Crystal & Theory & Remark & Electron barrier from the first layer into the second [eV] \\
\hline
junction between β-Al1.25In0.5Ga0.25O3 and β-Ga1.5In0.5O3, strained to β-Ga2O3 (001) & an ML model of a dielectric-dependent hybrid + spin-orbit coupling & this method failed a lab check & -0.75 \\